Machine-learning estimates for known or invented materials

amorphous Zr0.6Si0.4O2 on InAs by ML-r2SCAN with hybrid band edges (remark: a learned potential made the glass; this method failed a lab check) → conduction-band offset ΔE_c (Zr0.6Si0.4O2 minus InAs) 3.58 eV
amorphous 72GeO2-28ZrO2 (mol%) by ML-r2SCAN (remark: a learned potential made the glass) → static relative permittivity 9.4
Mg2AlFe3 (11-20) (space group P63/mmc, no. 194) by ML-r2SCAN → surface energy γ 1.58 J/m²
film of Y3Ni on a-Al2O3 by ML-r2SCAN (remark: a learned potential made the glass) → work per unit area to separate the interface without relaxation 3.77 J/m²